Estimates, from a fitted model

# ML-estimated modulus of elasticity [GPa]
Dy6Ho2Sc3Ta5O29 209
Zr0.23Nb0.77C 467
VNbTaTiZrFe5 212
Nb0.5Ti0.5C 502
CsHfAsO5 99
hexagonal YNi1.5Ga3.5 [#191] 153
ZrCl4O12 31.7
Hf2O7Sm2 235
Mo5SnP2 256
Ni3Bi4 69
Tb3Ga2 82
HfRh0.15Co0.85Sb 203
Ir2CS 189
TiMg2 83
InMo4C3 282
Tb2Zr2O7 231